Learned estimates of DFT results for possibly hypothetical materials (not calculations):

amorphous Si₁₉.₂Al₁₇O₆₃.₈ | ML-r²SCAN+rVV10 (remark: a learned potential made the glass) | mass density (ρ) 2.5 g cm⁻³
interface between AgMg(110) and fluorite-structured BaF₂(111) | ML-r²SCAN+rVV10 with HSE06 band edges | E_c − E_F at the interface 2.2 eV
tetragonal Co₃FeN₄ in P4̄2m | ML-r2SCAN | average linear thermal expansion coefficient at 300 K 5 10⁻⁶/K
YbMn3S6 in I41/amd, (110) surface | ML-r2SCAN | specific surface energy 0.4 J/m²
Tl2MoS4 in C2 | ML-r²SCAN+U | E_f -0.5 eV atom⁻¹
Ta2Pt3S8 in Pbam, Ta on Pt's site | ML-r²SCAN with HSE06 band edges (remark: further charges may be stable) | (+/0) charge transition level above the VBM 1.2 eV
InSnTe in R-3m, (0001) surface | an ML model of the study of adsorption in HSE06+D4 (starting from r²SCAN's structures) | adsorption energy ΔE_F calculated with HSE06+D4 1.2 eV
interface of PbTiO₃ with Y₀.₅La₀.₅ScO₃, (001) orientation, at the in-plane lattice constant of SrTiO₃ | an ML model of a dielectric-dependent hybrid with spin–orbit coupling (remark: this method failed a lab check) | band offset CBM(La₀.₅Y₀.₅ScO₃) − CBM(PbTiO₃) 2.9 eV
orthorhombic BiHfZn in Pnma, (101) facet | ML-r2SCAN | specific surface energy 0.6 J/m²
interface of Ge₀.₃₄₃₇₅Si₀.₆₅₆₂₅ with Ge₀.₅Si₀.₅, (110) orientation, at the in-plane lattice constant of Sn | ML-HSE06 with spin–orbit coupling (remark: this method failed a lab check) | band offset CBM(Si₀.₅Ge₀.₅) − CBM(Si₀.₆₅₆₂₅Ge₀.₃₄₃₇₅) 0.1 eV
tetragonal Mn₁₄SiZn in I4/mmm, (111) facet | an ML model of the study of adsorption in HSE06+D4 (starting from r²SCAN's structures) | adsorption energy ΔE_S calculated with HSE06+D4 -2.7 eV
monoclinic AlScTe₃ in P2/m, migration of the Te vacancy, ion charge: -2, path: the easiest | ML-HSE06 on a learned potential's paths | E_mig 1.3 eV
amorphous Zr₁₉Si₁₃.₂Zn₁.₇O₆₆.₁ | ML-r²SCAN with HSE06's shift (remark: a learned potential made the glass; this method failed a lab check) | estimated Tauc gap energy E_T 5.4 eV
interface between Ni(111) and zabuyelite-structured Li₂CO₃(001) | ML-r²SCAN+rVV10 with HSE06 band edges | E_c − E_F at the interface 4.1 eV
hexagonal Ca₂Gd₂O₁₁Sn₃ in P6₃/mcm | ML-r²SCAN and HSE06 | ε_inf 3.5
trigonal MgCl₂(0001) on top of tetragonal Ga₂AsP(100) [zincblende (110)] | ML-r²SCAN+rVV10 (remark: this method failed a lab check) | work per unit area to separate the interface into two free surfaces 0.2 J/m²